We used a machine-learned model to estimate what the named method would give for every value below; these are not calculations or measurements. Some random noise has been added.

Method: ML-estimated r²SCAN; property: interfacial work of separation (both surfaces relaxed, impurity retained by the one that binds it more strongly); structure: Cu(111)/Ga2O3(010) (β-gallia type) with C at a coverage of 0.60 ML between film and substrate (remark: not checked against measurements); value: about 0.6 J m-2.
ML-estimated r²SCAN puts the work of separation (relaxed separated slabs minus the joined interface, per unit area, with the impurity on its preferred side) for Si-terminated 312 MAX-type Ti3SiC2(0001) coated with NiAl(110), with a sheet density of 5.6e14 N atoms per cm² at the boundary (remark: not checked against measurements) at 1.73 J m-2.
Turning to the interface between Al(111) and HfO2(101) (tetragonal zirconia type) containing 2.2 O atoms per square nanometre (remark: this method failed a lab check: a work of adhesion's change between two substrates), the ML-estimated r2SCAN+rVV10 relaxed separation work (lower of the values for leaving the impurity on the film or on the substrate) amounts to about 1.10 J m-2.
Applied to an overlayer of Sr(111) on anti-CdI2-type Ta2C(01-11) with 9.3e14 atoms/cm² of F at the buried interface (remark: not checked against measurements), ML-estimated r²SCAN gives the impurity-modified work of separation as about 1.2 J m-2.
The relaxed separation work obtained with ML-estimated r2SCAN+rVV10 for Cd(0001) on matlockite-type LaOBr(001) with B at a dose of 7.0e14 cm^-2 trapped beneath the film (remark: this method failed a lab check: a work of adhesion's change between two substrates) is 0.30 J m-2.
The table lists the ML-estimated r2SCAN+rVV10 work of separation for Co(0001) on ZrO2(001) (baddeleyite type) with 3.7 atoms of Cl per square nanometre between them (remark: this method failed a lab check: a work of adhesion's change between two substrates) as about 0.8 J m-2.
Turning to CrB-type VB(111) coated with Co(0001), with N at a coverage of 1/4 ML at the boundary (remark: this method has passed no lab check, and failed one on pairs that react), the ML-estimated r2SCAN+rVV10 relaxed work of separation amounts to about 3.6 J m-2.
When Cu(111) on Ti-terminated aluminium diboride-type TiB2(0001) with F impurities at 1.3e15 cm⁻² trapped beneath the film (remark: not checked against measurements) is treated with ML-estimated r²SCAN, the impurity-modified work of separation is 0.0 J m-2.
This section concerns Ti(0001) on niobium monoxide-type NbO(110) with 5.3 atoms/nm² of Ti where the two meet (remark: not checked against measurements), whose relaxed interfacial work of separation in ML-estimated r²SCAN is 4.42 J m-2.
Q: What is the ML-estimated r²SCAN relaxed work of separation for a film of Au(001) on SiO2(110) (rutile type) with 0.75 ML of H at the interface (remark: not checked against measurements)? A: 0.2 J m-2.
Going by ML-estimated r²SCAN, the work of separation (relaxed separated slabs minus the joined interface, per unit area, with the impurity on its preferred side) for NiAl(110) in contact with Ti-terminated aluminium diboride-type TiB2(0001) across an interface containing Mg at 3.4 atoms per nm² (remark: not checked against measurements) should be about 1.6 J m-2.
Method: ML-estimated r²SCAN; property: relaxed work of separation (impurity left on the energetically preferred surface); structure: Rh(111) on delafossite-type PdCoO2(01-12) with 13.1 atoms/nm² of C between them (remark: not checked against measurements); value: 1.1 J m-2.
The ML-estimated r2SCAN+rVV10 data give the relaxed interfacial work of separation for the Tl(0001)/rock salt-type KBr(001) junction incorporating Cl at 3/4 monolayer coverage (remark: this method failed a lab check: a work of adhesion's change between two substrates) as about 0.39 J m-2.
ML-estimated r²SCAN relaxed separation work for the interface between NiAl(110) and B-terminated aluminium diboride-type ZrB2(0001) containing N at 10.4 atoms per nm² (remark: not checked against measurements): 1.18 J m-2.
